Neural-network predictions for materials that may not exist (not first-principles results).

With ML-r²SCAN, we obtain for CaAu<sub>8</sub> (space group I4/mmm, #139) a cohesive energy of 3.51 eV atom⁻¹.